Estimates, from a fitted model

ML-estimated total thermal conductivity [W/(m K)]
Cu0.5445Cs0.0055Ag0.4InTe2 is 1.6
CCoF5O3Sr2 is 1.4
V4.77Se2.8S1.2 is 2.8
CaSnP is 18
Yb3CrSbSe3O6 is 2.1
CrAs2 is 6.4
Ag3SbTe4 is 5.4
RbAlGe is 3.3